A machine-learned model estimated all of the following values to approximate the stated functional; they are not calculations or measurements. Some random noise has been added.

Next is substitutional P at the interface of Bi on Si(111) (remark: an idealized interface), where ML-estimated r2SCAN puts the dopant segregation energy (best interface site relative to the semiconductor interior, negative if the interface is preferred) at -0.7 eV.
The ML-estimated r2SCAN result for the segregation energy (negative when the best interface site is more stable than a site inside the semiconductor) of the In_Si substitutional defect at the plane of contact between Sn (white tin) and Si(110) (remark: an idealized interface) is -0.9 eV.
Our ML-estimated r2SCAN estimate of the dopant segregation energy for a single Cl interstitial at an interface site in the Bi (arsenic type)/SiGe(001) stack (remark: an idealized interface) is -2.9 eV.
The ML-estimated r2SCAN prediction for the segregation energy (negative when the best interface site is more stable than a site inside the semiconductor) of one H atom in an interstitial position at the interface of Re on Si(001) (remark: an idealized interface) is -1.58 eV.
If you need the dopant segregation energy (positive if the dopant prefers the semiconductor interior to every interface site) for the vanadium interstitial at the interface that Si(111) forms with TaN (remark: an idealized interface), ML-estimated r2SCAN gives -2.1 eV.
The energy of segregation (dopant at the optimal interface site minus dopant in the semiconductor) that ML-estimated r2SCAN assigns to the TiAl3 (D022)/Si(111) interface with the As-on-Si substitution (remark: an idealized interface) is -0.8 eV.
The ML-estimated r2SCAN result for the segregation energy per atom (most stable interface position minus a position inside the semiconductor) of interstitial Zn at the plane of contact between amorphous HfSiO4 and Si(001) (remark: an idealized interface; a learned potential made the glass) is -0.2 eV.
The bulk-to-interface segregation energy obtained with ML-estimated r2SCAN for the YGa (relaxed from COD 2310244)/Si(111) interface with an interstitial Ag atom (remark: an idealized interface) is -4.2 eV.
Applied to the CoSi2/Si(111) interface with Ru at an interstitial site (remark: an idealized interface), ML-estimated r2SCAN gives the bulk-to-interface transfer energy (dopant energy at the best interface site minus that in the semiconductor) as -2.47 eV.
If ML-estimated r2SCAN is used for P on a host lattice site at the Os/Ge(111) interface (remark: an idealized interface), the resulting interface segregation energy is -1.46 eV.
Entry for the Cu interstitial at the interface of Zr2Rh (relaxed from COD 1524522) on Ge(111) (remark: an idealized interface): ML-estimated r2SCAN segregation energy per dopant atom = -1.93 eV.
If you need the segregation energy (best interface site versus semiconductor bulk, negative values favour pile-up) for an interface between NiSi and SiGe(110) containing the Ta interstitial (remark: an idealized interface), ML-estimated r2SCAN gives about -2.9 eV.
If ML-estimated r2SCAN is used for W at an interstitial site at the interface of Si(001) with an overlayer of WGe2 (MoSi2 type) (remark: an idealized interface), the resulting interface segregation energy (referenced to the dopant inside the semiconductor, negative if the best interface site attracts it) is -2.8 eV.
Estimated segregation energy (best interface site versus semiconductor bulk, negative values favour pile-up) for one C atom in place of a host Si atom located at the Si(001)/La boundary (remark: an idealized interface) (ML-estimated r2SCAN): -0.8 eV.
